ML-r2SCAN+rVV10 with HSE06 band edges gives Pnnm Ti2Se(100) on a P-3m1 CaMg2As2(0001) substrate (remark: this method failed a lab check) a Schottky barrier height for electrons of 0.53 eV.